| Crystal | Symmetry | Theory | 633 nm reflectance [%] |
|---|---|---|---|
| Ca4RhNi | C2/c | ML-r2SCAN | 54.5 |
| Y3Mg3RhTa2 | P-62m | ML-r2SCAN | 59.7 |
| Ca3Y3Cd2Co2Ru2 | P3m1 | ML-r2SCAN | 55.7 |
| MgCuIn4 | Cmcm | ML-r2SCAN | 82.3 |
| Mn3Nb2Ir18W | C222 | ML-r2SCAN | 61.7 |
| Lu5ScN4 | R-3m | ML-r2SCAN | 44.8 |
| Cu4AuZn | F-43m | ML-r2SCAN | 74.0 |
| SrPtAuAl5 | Imm2 | ML-r2SCAN | 53.9 |
| LaSiZn2 | Cmcm | ML-r2SCAN | 53.9 |
| La2ZrRu | Imm2 | ML-r2SCAN | 58.5 |
| Mg4Al5Sn6 | R3m | ML-r2SCAN | 59.4 |
| Nb6InSi | Pmna | ML-r2SCAN | 59.0 |